Machine-learning estimates (not calculations).

We ran ML-r2SCAN meta-GGA on CaIrFeO6 (P-31c) and found that its rigidity modulus is 51 GPa.